A fitted model's guesses for materials that may not exist:

crystal	space group	system	functional	remark	result
Bi₇Cu₈Ga(P₂S₆)₈	C2	-	ML-HSE06+D3	-	predicted energy gap 2.13 eV
Li₃As(0001) [P6₃/mmc]/Ba₃V₂O₈(0001) [R3̄m] junction	-	-	ML-r²SCAN+rVV10	this method failed a lab check	separation work 0.94 J m-2
monolayer TiS3 on HfSiS	-	-	ML-r²SCAN+rVV10	-	rigid work of separation 0.33 J m-2
AcInSe₃	P2₁/c	-	ML-DD-r²SCANH with spin-orbit coupling	-	predicted energy gap 2.55 eV
Hf₂Si/GaN(0001̄) contact	-	-	ML-r²SCAN with HSE06 band edges	this method failed a lab check	barrier height Φ_Bn 0.79 eV
C12H6N2S4	P21/c	-	ML-r²SCAN+rVV10	without LO-TO splitting	highest Γ-point phonon frequency 3117 1/cm
NiTi(BO3)2	R-3	neutral O vacancy, O-rich	ML-r²SCAN+U	-	energy of formation 6.26 eV
HfPd₃/Si(111) contact	-	-	ML-r²SCAN with HSE06 band edges	this method failed a lab check	barrier height Φ_Bn 0.61 eV
Ga₅As₃Se₃	Cm	-	ML-r²SCAN+rVV10	-	B_0 55 GPa
Li₂Se(111) [Fm3̄m]/HfW₂(110) [Fd3̄m] junction	-	-	ML-r²SCAN+rVV10	this method failed a lab check	separation work 1.54 J m-2
amorphous WNiB alloy (atomic ratio W:Ni:B = 71:5:24)	-	-	ML-r2SCAN	a learned potential made the glass	mass density ρ_m 16.55 g cm⁻³
MgCdGe₂As₄	P1̄	at 300 K	ML-r2SCAN	-	lattice thermal conductivity κ_pure of isotopically pure material 6.2 W m⁻¹ K⁻¹
Li₂Ti₄O₉	P3̄c1	-	ML-r2SCAN	-	CBM effective mass 4.4 m_0
AlSb	F-43m	interstitial Sb	ML-r²SCAN+rVV10 with HSE06 band edges	further charges may be stable	(0/−1) acceptor level above the valence band 0.91 eV
La₀.₇Ti₀.₃ON₀.₄₃/4H-SiC interface	-	-	ML-r²SCAN with hybrid band edges	a learned potential made the glass; this method failed a lab check	electron tunneling barrier -0.07 eV
BeWO4	I41/a	interstitial O	ML-r²SCAN with HSE06 band edges	further charges may be stable	(0/−1) acceptor level above the valence band 2.83 eV
SnTa in contact with HfSiO₄	-	-	ML-r2SCAN	a learned potential made the glass	unrelaxed work of adhesion 0.23 J m-2
Ca₂Ti₄V₃Zn₆	P4/m	-	ML-r2SCAN	-	B_0 78 GPa
silicon carbide	P6₃mc	C-site Al (Al_C)	ML-r²SCAN with HSE06 band edges	further charges may be stable	(0/−1) acceptor level above the valence band 2.02 eV
amorphous Sn16In5S75B4	-	-	ML-r²SCAN+rVV10	a learned potential made the glass	mass density ρ_m 3.22 g cm⁻³
OsHBr6	P-1	-	ML-r²SCAN+rVV10	-	predicted energy gap 0.53 eV
Au(001) in contact with La₂SiO₅(1̄01)	-	-	ML-r²SCAN+rVV10 with HSE06 band edges	-	barrier height Φ_Bn 3.55 eV
AlSn₂Ge₂AsP₂	P1	-	ML-r²SCAN+rVV10	-	B_0 66 GPa
Ca₃GeS₃	R3̄	-	ML-r2SCAN	-	enthalpy of formation -1.88 eV per atom
a-GeAsS (atomic ratio Ge:As:S = 5:9:86)	-	-	ML-r²SCAN with HSE06's shift	a learned potential made the glass; this method failed a lab check	predicted Tauc band gap 2.39 eV
Mn₆Ge₂CN (113)	P4/mmm	-	an ML model of the study of adsorption in HSE06+D4 (starting from r²SCAN+rVV10's structures)	-	energy of adsorption of hydrogen from D4-corrected HSE06 -0.60 eV
K₆Br₅Cl	C2/m	-	ML-HSE06	-	predicted energy gap 5.79 eV
AlGaSb (Al content 31.25%)/AlAsSb (Sb content 81.25%) heterostructure, strained to ZnTe (001)	-	-	ML-HSE06 + SOC	this method failed a lab check	conduction band offset (AlAs₀.₁₈₇₅Sb₀.₈₁₂₅ relative to Al₀.₃₁₂₅Ga₀.₆₈₇₅Sb) 0.05 eV
Y₃Ru (101̄0)	P6₃/mmc	-	ML-BEEF-vdW, on RPBE's structures	-	BEEF-vdW hydrogen adsorption energy E_ads -0.83 eV
PtCu15W8O48	C2	-	ML-HSE06	-	predicted energy gap 1.19 eV
HVO3	P63mc	-	ML-r2SCAN	-	electronic dielectric permittivity ε_el (r2SCAN meta-GGA) 4.87
Nb3MoMnBeSi2	C2/m	-	ML-r2SCAN	-	shear modulus μ 127 GPa